Estimates for ideal, clean interfaces

## hexagonal Mg(0001) on cubic YH2(111)
ML-r²SCAN+rVV10 results
work of separation: 1.1 J/m²

## Pm-3n Mo3Ga(110) on P42/mnm TaO2(100)
ML-r²SCAN+rVV10 results
work of separation: 2.4 J/m²

## α-MoB(001) on antifluorite Be2C(111)
ML-r²SCAN+rVV10 results
remark: this method failed a lab check: work of separation
work of separation: 1.5 J/m²

## orthorhombic CoGe2(110) on antiperovskite Ti3AlN(100)
ML-r²SCAN+rVV10 results
work of separation: 3.7 J/m²

## Ta(110)/molybdenum disilicide-structured WSi2(001) interface
ML-r²SCAN+rVV10 results
remark: this method has passed no lab check, and failed one on pairs that react
work of separation: 4.6 J/m²

## bcc Mo(100) on β′-NbRu(101)
ML-r²SCAN+rVV10 results
work of separation: 4.9 J/m²

## cubic AlP(111)B on trigonal CaZn2P2(0001)
ML-r²SCAN+rVV10 results
work of separation: 0.8 J/m²

## Pm-3m TbHg(100) on Cmcm CaAg(111)
ML-r²SCAN+rVV10 results
work of separation: 1.7 J/m²

## Cmc21 Bi2SiO5(100) on P4/nmm SnO(001)
ML-r²SCAN+rVV10 results
work of separation: 0.5 J/m²

## Pm-3n Nb3Sn(111) on Fm-3m Cu(100)
ML-r²SCAN+rVV10 results
work of separation: 3.2 J/m²

## cubic YbHg(110) on orthorhombic YF3(010)
ML-r²SCAN+rVV10 results
remark: this method failed a lab check: work of separation
work of separation: 0.9 J/m²

## P63/mmc Mo2GaC(0001) on Fm-3m PbS(110)
ML-r²SCAN+rVV10 results
remark: this method failed a lab check: work of separation
work of separation: 2.5 J/m²

## Sr(001) on ZrO2(100) (polar orthorhombic hafnia structure)
ML-r²SCAN+rVV10 results
remark: this method failed a lab check: a work of adhesion's change between two substrates
work of separation: 1.4 J/m²

## Sr(001) on Al-ended V2AlC(0001) (211 MAX structure)
ML-r²SCAN+rVV10 results
remark: this method has passed no lab check, and failed one on pairs that react
work of separation: 1.4 J/m²

## CsCl-type NdZn(111) on cubic VH2(111)
ML-r²SCAN+rVV10 results
work of separation: 2.3 J/m²

## hexagonal NdGa2(0001) on monoclinic AlNbO4(20-1)
ML-r²SCAN+rVV10 results
remark: this method failed a lab check: work of separation
work of separation: 1.8 J/m²

## body-centered tetragonal In(101) on D022 NbGa3(112)
ML-r²SCAN+rVV10 results
work of separation: 1.5 J/m²

## tetragonal Sn(110) on hexagonal MnTe(0001)
ML-r²SCAN+rVV10 results
remark: this method failed a lab check: work of separation
work of separation: 0.6 J/m²

## Fm-3m Al(110) on Fd-3m ZnGa2O4(100)
ML-r²SCAN+rVV10 results
remark: this method failed a lab check: work of separation
work of separation: 2.4 J/m²

## hexagonal ScB2(10-11) on c-BN(110)
ML-r²SCAN+rVV10 results
remark: this method failed a lab check: work of separation
work of separation: 1.6 J/m²

## fluorite-type NiSi2(110) on cubic K2O(111)
ML-r²SCAN+rVV10 results
remark: this method failed a lab check: work of separation
work of separation: 0.6 J/m²

## cubic Nb3Al2C(110) on fcc Ag(110)
ML-r²SCAN+rVV10 results
work of separation: 2.7 J/m²

## monoclinic CuAl(001) on cubic Li2S(111)
ML-r²SCAN+rVV10 results
remark: this method failed a lab check: work of separation
work of separation: 0.9 J/m²

## Ir(111) on Ga2O3(11−20) (corundum structure)
ML-r²SCAN+rVV10 results
remark: this method failed a lab check: a work of adhesion's change between two substrates
work of separation: 1.8 J/m²

## monoclinic Co2Al9(001) on monoclinic CoGe(110)
ML-r²SCAN+rVV10 results
work of separation: 3.6 J/m²

## hexagonal WN(0001) on tetragonal NbAs(001)
ML-r²SCAN+rVV10 results
work of separation: 5.5 J/m²

## body-centered tetragonal In(001) on rhombohedral RbLuO2(10-14)
ML-r²SCAN+rVV10 results
remark: this method failed a lab check: work of separation
work of separation: 0.6 J/m²

## F-43m AlSb(110) on P4/nmm BaZrN2(001)
ML-r²SCAN+rVV10 results
work of separation: 0.6 J/m²

## Mo(110) on SiC(11−20) (4H structure)
ML-r²SCAN+rVV10 results
remark: this method failed its lab check
work of separation: 4.1 J/m²

## I4mm Pb2ZrTiO6(100) [perovskite (110)] on Pnma LaScO3(100)
ML-r²SCAN+rVV10 results
work of separation: 2.8 J/m²

## hexagonal ScB2(0001) on trigonal GeO2(10-10)
ML-r²SCAN+rVV10 results
remark: this method failed a lab check: work of separation
work of separation: 4.6 J/m²

## I4/mcm Mo5Si3(100) on I4/mmm In(110)
ML-r²SCAN+rVV10 results
work of separation: 2.6 J/m²